Machine-learning estimates, not calculations

| compound | functional | remark | ideal work of separation [J/m2] |
|---|---|---|---|
| Ga(001) on InTe(100) | ML-r²SCAN+rVV10 | - | 0.7 |
| LaNi2(100) on Ni(111) | ML-r²SCAN+rVV10 | - | 3.5 |
| F-43m AlAs(111)A on F-43m ZnSe(111)B | ML-r²SCAN+rVV10 | - | 2 |
| Au(110) on ScB12(110) | ML-r²SCAN+rVV10 | - | 3.1 |
| ThTe(111) on Cu2GeTe3(121) | ML-r²SCAN+rVV10 | - | 2.9 |
| I4/mcm Ta5Ge3(110) on R-3m NaInS2(10-14) | ML-r²SCAN+rVV10 | this method failed a lab check: work of separation | 2 |
| TiN(100) on InGaAs2(100) [zincblende (110)] | ML-r²SCAN+rVV10 | this method failed a lab check: work of separation | 0.8 |
| Zr(0001)/MoB(110) interface | ML-r²SCAN+rVV10 | this method has passed no lab check, and failed one on pairs that react | 4.4 |
| Fm-3m Be2C(111) on Pn-3m Cu2O(111) | ML-r²SCAN+rVV10 | - | 1.9 |
| Hf5Te4(110) on SrHg(100) | ML-r²SCAN+rVV10 | - | 1 |
| Zr5Te4(100) on HfRu(110) | ML-r²SCAN+rVV10 | - | 1.7 |
| Ti2AlC(0001) on Mn2Au(110) | ML-r²SCAN+rVV10 | - | 3.6 |